orthorhombic TiGe2(111)/hexagonal Tb(10-11) junction by ML-r²SCAN+rVV10 (remark: this method failed a lab check) => work of separation 3.12 J/m²
crystalline MoYN2 on amorphous HfO2 with 7 O/nm² between them by ML-r2SCAN (remark: a learned potential made the glass) => unrelaxed work of separation 3.52 J/m²
ZrTi2Al2 (#127) by ML-r2SCAN => plasma frequency 2.18 eV
GaGe2C2N(111) slab (#216) by an ML model of the study of adsorption in HSE06 (starting from r²SCAN's structures) => adsorption energy of O by HSE06 0.05 eV
LaV3O9 (#11) by ML-r2SCAN (remark: without LO-TO splitting) => highest zone-center phonon frequency 1000 cm⁻¹
Pnma MoO3(100) on Fm-3m CaO(100), fit 2 by ML-r²SCAN+rVV10 (remark: this method failed a lab check) => work of separation 0.49 J/m²
Zr3Cu4Sn4 (#71) by ML-r2SCAN => formation energy -0.27 eV per atom
NiAl(110) on C-ended Ti3AlC(001) (antiperovskite structure) by ML-r²SCAN+rVV10 (remark: this method failed a lab check) => work of separation 3.04 J/m²
Ga19BiAs20 (#68) by ML-r2SCAN => electronic permittivity by r2SCAN 13.2
silver aluminium diselenide (AgAlSe2) (#122), Sr atom occupying an Ag lattice site (Sr_Ag), in the growth that favours it most by ML-r²SCAN with HSE06 band edges (remark: further charges may be stable) => formation energy with Fermi level in mid gap 1.39 eV
Bi15InV16O64 (#119), at 300 K by ML-r2SCAN => isotopically pure lattice thermal conductivity 0.96 W/(m K)
CAS2 (CaAl2Si2O8) (#147), (11-20) surface, from the bulk band edges by ML-r2SCAN => ionization potential 8.19 eV